Approximate values from a learned model for known or invented materials.

ML-r²SCAN+rVV10 gives Br12NY7 [R-3, #148] a B of 30 GPa.

ML-r²SCAN predicts that Al2C2N3Sc3 [I4/mmm, #139] has a B of 190 GPa.

ML-r²SCAN+rVV10 predicts that Ba2IrIn [Cm] has a B of 15 GPa.

ML-r²SCAN+rVV10 gives As2La6SnTe3 [C2/m, #12] a B of 62 GPa.

ML-r²SCAN gives Ca8Al7 [P213] a B of 36 GPa.

ML-r²SCAN gives Ge2MnSn [Fm-3m, #225] a B of 67 GPa.

ML-r²SCAN gives B2Co2Pt3Sc3 [I4/mmm, #139] a B of 178 GPa.

ML-r²SCAN predicts that Ba4Nb4Te11 [Cmmm, #65] has a B of 40 GPa.

ML-r²SCAN gives AlNi12Ti3 [Im-3m, #229] a B of 213 GPa.

ML-r²SCAN gives Ag6Ge2S22Si3Y6 [R-3m, #166] a B of 62 GPa.

ML-r²SCAN+rVV10 predicts that Ba2CaIr [Immm, #71] has a B of 13 GPa.

ML-r²SCAN gives InCe3S4 [Cmmm] a B of 62 GPa.

ML-r²SCAN gives SeSnTh [P4/nmm, #129] a B of 87 GPa.

ML-r²SCAN predicts that RbS8V5 [Cm, #8] has a B of 64 GPa.

ML-r²SCAN gives Y23Zn28Ge3Pd15 [C2/m] a B of 87 GPa.

ML-r²SCAN predicts that AlCoF6Ra [C2, #5] has a B of 59 GPa.